| Compound | Symmetry | Case | Method | Remark | Result |
|---|---|---|---|---|---|
| BaLaF6 | #2 | - | ML-HSE06 | - | electronic permittivity 2.76 |
| Sr4GeS2 | I41/amd | (001) surface | ML-r2SCAN+rVV10 | - | surface energy 0.59 J/m² |
| BaSr5S6 | C2/m | Y on Ba's site | ML-r2SCAN+rVV10 with HSE06 band edges | further charges may be stable | transition level above valence band (0/-1) 3.58 eV |
| K2Sn2Te3 | #198 | - | ML-r2SCAN, quasi-harmonic to first order | - | mean linear thermal expansion at 300 K by r2SCAN 30.0 10⁻⁶/K |
| RbB4CN3 | Cmcm | - | ML-r2SCAN | - | mean lattice thermal conductivity with one isotope of each element at 300 K by the Boltzmann equation in r2SCAN 33 W/(m K) |
| non-crystalline Ge0.43Nb0.29La0.28O2 | - | - | ML-r2SCAN with HSE06's shift | a learned potential made the glass; this method failed a lab check | predicted Tauc gap 4.68 eV |
| YMgIn3SnN6 (001) surface | #4 | from the bulk band edges | ML-r2SCAN | - | ionization potential 5.00 eV |
| MgZr2ZnGa2N6 | #12 | - | ML-r2SCANh | - | electronic permittivity 6.74 |
| amorphous Ge35Sb10Se53Te2 | - | - | ML-r2SCAN+rVV10 | a learned potential made the glass | density 4.78 g/cm³ |
| TbI2Br | #36 | - | ML-HSE06+D3 | 4f levels left out | predicted band gap 3.35 eV |
| BiCoFe2O6 | P21/m | - | ML-r2SCAN+U | - | energy of formation -1.47 eV per atom |
| Gd2Ta3Zn2Sb3Au6 | #44 | - | ML-r2SCAN | - | predicted band gap 0.25 eV |
| C6H4Cl4GaNSTe | #2 | - | ML-r2SCAN+rVV10 | - | bulk modulus 12.0 GPa |
| InAlP (37.5% In)/Al0.6875Ga0.3125As0.6875Sb0.3125 heterostructure (substrate: Zn0.25Mg0.75S(001)) | - | - | ML-HSE06+SOC | this method failed a lab check | hole barrier from the first layer into the second -1.10 eV |
| Lu2Si2O7 (011) surface | #14 | from the bulk band edges | ML-HSE06 | - | ionization potential 7.47 eV |
| Ba2PtO4 | #142 | - | ML-r2SCAN | without LO-TO splitting | top optical phonon 621 cm⁻¹ |